# Machine-learning estimates for possibly hypothetical materials (not first-principles results)

ML-r2SCAN predicts that amorphous Si79Cr21 oxide (remark: a learned potential made the glass) has a predicted bandgap with tail states of 3.4 eV. ML-r2SCAN+rVV10 predicts that Hf3Ge2(110) (P4/mbm) deposited on Ru(10-10) (P63/mmc) (remark: this method failed a lab check) has a W_sep of 5.3 J/m^2. ML-r2SCAN gives the (100) surface of La4Fe6MnSe10 in P-1 (from the bulk band edges) a valence band maximum below the vacuum level of 4.2 eV. ML-r2SCAN gives largely disordered Tl3Zr on a ZrO2 substrate, interfacial oxygen 4.5 nm⁻² (remark: a learned potential made the glass; this method failed a lab check) an EWF of 4.0 eV. ML-r2SCAN gives a dilute Si solute in Cu (copper) an enthalpy of dissolution of the solute from its elemental form of -0.2 eV. ML-r2SCAN gives the (20-1) AgIn3Pd3Zn surface in Cm, No. 8 a γ_surf of 0.9 J/m^2. ML-r2SCAN gives BiLa2Mg16 in R3m, No. 160 an ω_p of 2.6 eV. ML-r2SCAN predicts that the (110) surface of Re2AlB2 in Cmmm has an E_vac − E_F of 4.7 eV. ML-HSE06 gives the (100) Cd4Se3Te surface in P-43m, No. 215 (from the bulk band edges) a valence band maximum below the vacuum level of 5.8 eV. ML-r2SCAN+rVV10 with HSE06 band edges predicts that a LaYO3(100) (Pnma)/Cu3VSe4(110) (P-43m) junction has an E_v(LaYO3) - E_v(Cu3VSe4) of -1.7 eV. ML-r2SCAN with HSE06 band edges gives Fe incorporated on the La sublattice in AlBeLa3S7 in P63, No. 173 (Δμ at the growth limit of lowest defect ΔH_f) (remark: further charges may be stable) a defect formation energy E^f for a mid-gap Fermi level of 1.6 eV. ML-PBEsol+U predicts that K3O6Re in Cm, No. 8 has an ε_inf of 2.8. ML-r2SCANh gives HoO3Sm in C2/c, No. 15 a static k value of 18. ML-r2SCAN+rVV10 predicts that Ag2Br4Te in I4/m, No. 87 has an effective mass of holes of 2.9 m_0. ML-PBEsol gives Cu2Ru in Cmmm, No. 65 an electrical resistivity at 300 K of 11 uOhm cm. ML-HSE06 + SOC predicts that InGaAs (In fraction 0.3125)/In0.25Ga0.75As0.5625P0.4375, (001) orientation, at the in-plane lattice constant of Si0.84375Ge0.15625 (remark: this method failed a lab check) has an E_v(In0.3125Ga0.6875As) - E_v(In0.25Ga0.75As0.5625P0.4375) of 0.3 eV. ML-r2SCAN gives HfCoSi in Amm2 a G-modulus of 111 GPa. ML-r2SCAN gives BaMgSn in I4/mmm an electrical resistivity at 300 K of 98 uOhm cm. ML-r2SCAN gives Mn4C5 in C2/m an ω_p of 2.5 eV. ML-r2SCAN+rVV10 gives Ta2Ni(211) (I4/mcm) deposited on Mo2N(101) (I41/amd), fit 3 (remark: this method failed a lab check) a W_sep of 5.6 J/m^2. ML-r2SCAN+U predicts that Cl3NiTl in P63/mmc, No. 194 has an electron band mass of 6 m_0. ML-r2SCAN gives amorphous In78Zn12W10 oxide (remark: a learned potential made the glass) a DC dielectric constant of 17. ML-r2SCAN+rVV10 gives non-crystalline As26Te30Se44 (at.%) (remark: a learned potential made the glass) a Young's modulus of 16 GPa. ML-r2SCAN predicts that non-crystalline Si0.81Y0.12Zr0.07O1.011N0.619 (remark: a learned potential made the glass) has a DC dielectric constant of 8.